Properties predicted by machine learning for materials that may not exist.

CaGe₂O₅ (Cmce) was studied in ML-HSE06 with spin-orbit coupling where it matters, over all directions, where its electron band mass equals 0.35 m_0. Al₃F₁₂KRb₂ (R3̄m) was studied in ML-DFT (r2SCAN), where its electron band mass equals 0.54 m_0. AsBe₃Br₂I (Pm) was studied in ML-r2SCAN+rVV10, where its electron band mass equals 0.49 m_0. wurtzite-stannite CdCu₂Se₄Si was studied in ML-DFT (r2SCAN), where its electron band mass equals 0.127 m_0. Within ML-DFT (r2SCAN), ClGaO₆Sn (P312) is found to have an electron band mass of 0.39 m_0. Within ML-r2SCAN+U, F₆LaMn (P4₂/m) is found to have an electron band mass of 9.4 m_0. Within ML-DFT (r2SCAN), Mg₁₅N₁₅P₂Ta (C2/m) is found to have an electron band mass of 0.58 m_0. Within ML-r2SCAN+rVV10, Be₃CdHgSe₅ (Cc) is found to have an electron band mass of 0.225 m_0.